Rough figures, taken from calculations and perturbed at random

With approximate r2SCAN, we obtain for the +1 state of O-site N with an adjacent O vacancy in In2O3 (bixbyite) a rate-limiting migration barrier (in all three dimensions) of 1.36 eV.

Calculations on As atom at an interstitial site [+3] in garnet Y3Al5O12 with approximate HSE06 yield a migration barrier (along [1 1 1]) of 0.54 eV.

Calculations on Ti_i^+2 in HfO2 (polar orthorhombic, unpaired electrons: 2) with approximate r2SCAN (remark: r2SCAN's barrier changed by +0.40 eV from the smaller supercell to the larger, so it may not be converged in the cell's size; If the spin changes on the way, to 0 unpaired electrons, the barrier in r2SCAN could be as low as 2.57 eV) yield a migration barrier (along [0 0 1]) of 3.37 eV.

Calculations on the Li interstitial with charge +1 in Al2O3 in R-3c (corundum) with approximate HSE06 yield a migration energy (within the (0 0 1) plane) of 2.66 eV.